Estimates, from a fitted model

Columns: ML-estimated band gap [eV]; ML-estimated melting point T_m [K]
Co6PbLi22O22: 1.72 1300
BaCdSe2: 2.29 1383
Sb0.1As1.9Mg: 1.43 997
LiAu(IO3)4: 2.65 654
KTaS3: 1.12 1248
KNb3(BiO3)4: 3.04 1430
Er0.7Gd1.3Te3: 0.62 1680
Sn2C2O7N9H15: 4.45 465
Pnnm Cs3Ag2Bi5S10: 1.13 1040
DyPdSeS: 1.07 1497
Nd10Te14O: 1.11 1733
CeRuS2O8: 2.82 1156
Cu2ZnSn0.2Ge0.8S4: 1.98 1287
Ca4Ge3Se9Cl2: 2.22 1121
Pnma ErBiW2Se9: 0.95 1181
LiAl0.24Mn1.76O4: 1.31 1587
Ag2GeO3: 1.96 1026
Sr6Hg4Te3SO22: 3.22 1396
BaScAgS3: 2.24 1523
Yb5RbS8: 2.11 1772
Sc3Sb2AsSe6: 0.74 1280
RbGaSiS4: 3.94 1096
LaTmSe3: 1.53 1818
BaSeF: 2.10 1275
Ga2Se0.18O2.82: 4.11 1774
Ce2Mn4Se7Te2Zr: 0.99 1495
SnZr0.57Ti0.43Se3: 0.78 1167
Sm2GeS3: 1.61 1642
Cu0.97Ca0.03O: 1.26 1412
Sr2Bi2S5: 1.29 1323
BaSi0.24Zr0.76O3: 4.89 2358
LiTa3(SmO3)4: 2.14 2071